Crystal  Symmetry  Functional  Intraband plasma frequency [eV]
orthorhombic La$_7$Te  Cmcm  ML-DFT-r2SCAN  2.2